Estimates for ideal, clean interfaces

{"compound": "LaN(100) (Fm-3m) with a Ca(100) (Fm-3m) overlayer", "method": "surrogate r2SCAN+rVV10", "remark": "this method failed a lab check: work of separation", "work of separation per unit area [J m⁻²]": 1.29}
{"compound": "Na2Te(111) (Fm-3m) with a Sr2NBr(10-14) (R-3m) overlayer", "method": "surrogate r2SCAN+rVV10", "work of separation per unit area [J m⁻²]": 0.55}
{"compound": "MgS(100) (Fm-3m) with a CrB(010) (Cmcm) overlayer", "method": "surrogate r2SCAN+rVV10", "remark": "this method failed a lab check: work of separation", "work of separation per unit area [J m⁻²]": 1.44}
{"compound": "PbS(100) (Fm-3m) with a BaHCl(101) (P4/nmm) overlayer", "method": "surrogate r2SCAN+rVV10", "work of separation per unit area [J m⁻²]": 0.63}
{"compound": "SrTiN2(001) (P4/nmm) with a Na(100) (Im-3m) overlayer", "method": "surrogate r2SCAN+rVV10", "remark": "this method failed a lab check: work of separation", "work of separation per unit area [J m⁻²]": 0.42}
{"compound": "KDyS2(10-14) (R-3m) with a LaGa2(10-11) (P6/mmm) overlayer", "method": "surrogate r2SCAN+rVV10", "remark": "this method failed a lab check: work of separation", "work of separation per unit area [J m⁻²]": 0.93}
{"compound": "P-6m2 WC(10-10) on I4/mmm Ba2ZrO4(110)", "method": "surrogate r2SCAN+rVV10", "remark": "this method failed a lab check: work of separation", "work of separation per unit area [J m⁻²]": 1.36}
{"compound": "Au(111) (Fm-3m) with a ThNi2(0001) (P6/mmm) overlayer", "method": "surrogate r2SCAN+rVV10", "work of separation per unit area [J m⁻²]": 3.07}
{"compound": "CdAs2(100) (I4122) with a W(110) (Im-3m) overlayer", "method": "surrogate r2SCAN+rVV10", "remark": "this method failed a lab check: work of separation", "work of separation per unit area [J m⁻²]": 2.08}
{"compound": "MoSe2(0001) (P63/mmc) with a LaNbO4(010) (C2/c) overlayer", "method": "surrogate r2SCAN+rVV10", "work of separation per unit area [J m⁻²]": 0.33}
{"compound": "SrMg2Sb2(10-11) (P-3m1) with a NbSe2(0001) (P63/mmc) overlayer", "method": "surrogate r2SCAN+rVV10", "remark": "this method failed a lab check: work of separation", "work of separation per unit area [J m⁻²]": 0.62}
{"compound": "Pm-3n Nb3Te(110) on F-43m ZnTe(110)", "method": "surrogate r2SCAN+rVV10", "remark": "this method failed a lab check: work of separation", "work of separation per unit area [J m⁻²]": 2.49}
{"compound": "BaBr2(100) (Pnma) with an InGaAs2(112) (P-4m2) [zincblende (110)] overlayer", "method": "surrogate r2SCAN+rVV10", "work of separation per unit area [J m⁻²]": 0.38}
{"compound": "LaGaO3(001) (Pnma) with a KMgF3(110) (Pm-3m) overlayer", "method": "surrogate r2SCAN+rVV10", "work of separation per unit area [J m⁻²]": 2.08}
{"compound": "BN(0001) (P63/mmc) with a TaB(001) (Cmcm) overlayer", "method": "surrogate r2SCAN+rVV10", "remark": "this method failed a lab check: work of separation", "work of separation per unit area [J m⁻²]": 0.76}
{"compound": "NbB2(0001) (P6/mmm) with an In(101) (I4/mmm) overlayer", "method": "surrogate r2SCAN+rVV10", "work of separation per unit area [J m⁻²]": 3.35}
{"compound": "KSmS2(10-14) (R-3m) with a Ni3Se2(11-20) (R32) overlayer", "method": "surrogate r2SCAN+rVV10", "remark": "this method failed a lab check: work of separation", "work of separation per unit area [J m⁻²]": 1.35}
{"compound": "BaSb2O6(11-20) (P-31m) with an AgScO2(0001) (R-3m) overlayer", "method": "surrogate r2SCAN+rVV10", "work of separation per unit area [J m⁻²]": 0.91}
{"compound": "P4/mbm Ta3B2(111) on P4mm BaTiO3(110)", "method": "surrogate r2SCAN+rVV10", "remark": "this method failed a lab check: work of separation", "work of separation per unit area [J m⁻²]": 2.08}
{"compound": "I-42m V3S(110) on Fd-3m TiW(111) [bcc (111)]", "method": "surrogate r2SCAN+rVV10", "work of separation per unit area [J m⁻²]": 3.96}
{"compound": "HfZrO4(110) (P-1) [baddeleyite (110)] with a MnIr(101) (P4/mmm) overlayer", "method": "surrogate r2SCAN+rVV10", "remark": "this method failed a lab check: work of separation", "work of separation per unit area [J m⁻²]": 1.73}
{"compound": "CaF2(110) (Fm-3m) with a Zr(0001) (P63/mmc) overlayer", "method": "surrogate r2SCAN+rVV10", "remark": "this method failed a lab check: work of separation", "work of separation per unit area [J m⁻²]": 0.94}
{"compound": "Ba3P4(110) (Fdd2) with a GaTe(20-1) (C2/m) overlayer", "method": "surrogate r2SCAN+rVV10", "work of separation per unit area [J m⁻²]": 0.38}
{"compound": "La(100) (Fm-3m) with a Na(100) (Im-3m) overlayer", "method": "surrogate r2SCAN+rVV10", "work of separation per unit area [J m⁻²]": 0.69}
{"compound": "Pm-3m YPt3(100) on Immm Sr2PdO3(001)", "method": "surrogate r2SCAN+rVV10", "remark": "this method failed a lab check: work of separation", "work of separation per unit area [J m⁻²]": 1.66}
{"compound": "Im-3m Li(110) on Fm-3m Fe3Si(111)", "method": "surrogate r2SCAN+rVV10", "work of separation per unit area [J m⁻²]": 2.21}
{"compound": "AlP(110) (F-43m) with a Nb3Te(110) (Pm-3n) overlayer", "method": "surrogate r2SCAN+rVV10", "remark": "this method failed a lab check: work of separation", "work of separation per unit area [J m⁻²]": 3.37}
{"compound": "Fm-3m Ir(111) on I222 Ag2BaSnSe4(001)", "method": "surrogate r2SCAN+rVV10", "remark": "this method failed a lab check: work of separation", "work of separation per unit area [J m⁻²]": 1.84}
{"compound": "HfZrO4(001) (P21) [ferroelectric hafnia (100)] with a ScS(100) (Fm-3m) overlayer", "method": "surrogate r2SCAN+rVV10", "remark": "this method failed a lab check: work of separation", "work of separation per unit area [J m⁻²]": 1.92}
{"compound": "Fe3C(010) (Pnma) with a V6C5(0001) (P3112) overlayer", "method": "surrogate r2SCAN+rVV10", "work of separation per unit area [J m⁻²]": 5.25}
{"compound": "MnAs(10-11) (P63/mmc) with a RuAl(111) (Pm-3m) overlayer", "method": "surrogate r2SCAN+rVV10", "work of separation per unit area [J m⁻²]": 3.52}
{"compound": "Te2SO7(010) (Pmn21) with a BaS(100) (Fm-3m) overlayer", "method": "surrogate r2SCAN+rVV10", "work of separation per unit area [J m⁻²]": 0.21}